Estimates, from a fitted model

# ML-estimated formation enthalpy per atom [eV/atom]; ML-estimated linear thermal expansion coefficient [10⁻⁶ K⁻¹]
Sn1 Ti3: -0.38, 12
Ge1 S3 Tl2: -0.44, 20
C6 Cu1: 0.33, 8.0
Fe₁.₂₁V₀.₇₉O₃: -2.0, 11
Ca4 Fe6 O16 S1: -2.3, 9
C2 Mg3: -0.01, 12
Ba1 Cu1 O2 (R3̄m): -1.9, 14
Fe3Ag6Sn3PdSe14: -0.31, 8.0
Al1 H4 Rb1: -0.29, 32
Ca2 Mg1 N2 (I4/mmm): -0.9, 13
Ag3 Cu1 Se2: -0.17, 18
Cl1 Te1 Tm1: -2.0, 14
Al14Co3: -0.30, 14
Br5 Pt1: -0.34, 32
Ba1 F1: -3.0, 24
Ag1 Fe1 H2 O1 (Cmcm): -0.49, 18
La1 O3 Sm1: -3.8, 10
GdRb: 0.14, 33
CeZr3N5: -1.9, 7.9
O4 P1 Rh1: -1.8, 7.5
InO₀.₅₉Se₀.₄₁I: -1.0, 17
Ge8 Na1: -0.02, 15
O8 Sn1 W3: -2.0, 6.7
Ca1 Cl9 Cu7 K1 O8 Se2 (P6₃/mmc): -1.1, 19